Output of a DFT surrogate for real and hypothetical materials:

Formula  Symmetry  Theory  Result
OPdB2  Pnma  ML-r2SCAN  phonon free energy F_ph(200 K) 82.5 meV atom⁻¹
magnesium nickel rhodium fluoride MgNi2Rh4F27  P1, #1  ML-r2SCAN+U+rVV10  m*_h,∥c 21.9 m_e
Al5Ga5As4P2S6  Pmm2  ML-r2SCAN  polaron mass for holes 1.09 m_e
W4GeSiC2  P-6m2, #187  ML-r2SCAN  electronic density of states at the Fermi level N(E_F) 0.427 per eV per atom